# Machine-learning estimates for known or invented materials

Y3Mn3Co3CuO13 [P6_3cm, #185]; ML-hybrid DFT (HSE06); estimated energy gap: 1.20 eV
AgSbSe2 [C2/c, #15]; ML-hybrid DFT (HSE06); estimated energy gap: 1.26 eV
TaOP [P2_1/c, #14]; ML-GW (G0W0 from r²SCAN); estimated energy gap: 1.16 eV
Y4Mn6Al6InCu15 [P6_3/mmc, #194]; ML-hybrid DFT (HSE06); estimated energy gap: 0.00 eV
Mg2ZnWO6 [R3, #146]; ML-hybrid DFT (HSE06); estimated energy gap: 4.52 eV
Mg8Ag9Au3F30 [P3, #143]; ML-hybrid DFT (HSE06); estimated energy gap: 1.45 eV
Ca(H2PN2)2 [C2/c]; ML-hybrid DFT (HSE06); estimated energy gap: 5.03 eV
Al2In3GaF18 [Fm-3m, #225]; ML-hybrid DFT (HSE06); estimated energy gap: 6.74 eV
Ce2V6InAgO21 [C2/c, #15]; ML-hybrid DFT (HSE06); estimated energy gap: 2.19 eV
Rb2AuIBr3Cl3 [P3m1, #156]; ML-hybrid DFT (HSE06); estimated energy gap: 1.55 eV
SrLaHfTaO7 [Cc, #9]; ML-GW (G0W0 from r²SCAN); estimated energy gap: 5.77 eV
WSbO5 [P-1, #2]; ML-GW (G0W0 from HSE06); estimated energy gap: 3.17 eV
Ga2Cu2Si7Ge2As10 [C2/c, #15]; ML-hybrid DFT (HSE06); estimated energy gap: 0.98 eV
HgCrO(PO4) [C2/c]; ML-hybrid DFT (HSE06); estimated energy gap: 3.05 eV
RbZnIF2 [Cmcm, #63]; ML-hybrid DFT (HSE06); estimated energy gap: 4.40 eV
BaLaCuO3 [Cmcm, #63]; ML-PBE0; estimated energy gap: 4.46 eV
CsHoSiS4 [P1, #1]; ML-hybrid DFT (HSE06) (remark: 4f levels left out); estimated energy gap: 3.89 eV
Rb2CuBr5 [P4/mmm, #123]; ML-hybrid DFT (HSE06); estimated energy gap: 0.64 eV
La2InGaB2O9 [P2_1/c, #14]; ML-G0W0 with spin-orbit coupling; estimated energy gap: 6.12 eV
Cs2KCdF6 [Fm-3m, #225]; ML-hybrid DFT (HSE06); estimated energy gap: 0.00 eV
SrCeZn2SO7 [Immm, #71]; ML-DD-r²SCANH with spin-orbit coupling; estimated energy gap: 2.79 eV
Pb4Ru2Sb2O13 [P1]; ML-hybrid DFT (HSE06); estimated energy gap: 1.36 eV
LiCrHfSe4 [Ibam]; ML-GW (G0W0 from r²SCAN); estimated energy gap: 1.58 eV
IF3 [Pnma, #62]; ML-hybrid DFT (HSE06); estimated energy gap: 3.56 eV